Properties predicted by machine learning for known or invented materials (not first-principles results)

| compound | space group | system | functional | result |
|---|---|---|---|---|
| RaBaPt | R$\bar{3}$m, rhombohedral | - | ML-r²SCAN | phonon free energy at 100 K -3 meV/atom |
| Zr$_{4}$C$_{2}$Te | R$\bar{3}$m, rhombohedral | - | ML-r²SCAN | minimum Drude plasma frequency over polarization directions 1.5 eV |
| Pt$_{5}$SbBi | P4/mmm, tetragonal | - | ML-r²SCAN | CIE L* 83 |
| InB$_{5}$O$_{9}$ | P2$_{1}$/c, monoclinic | at 300 K | ML-r²SCAN | ω at 90% κ$_{ph}$ accumulation 282 cm-1 |